A fitted model's guesses for possibly hypothetical materials (not first-principles results)

When a (11-20)-oriented surface of ZrNb2Cu4Co [R3m, no. 160] is calculated with ML-DFT (r2SCAN), the surface energy is 2.09 J/m².
We ran ML-DFT (r2SCAN) on a (120)-oriented surface of HfTi2Co2CuMgSn2 [Amm2, no. 38] and found that its surface energy is 1.62 J/m².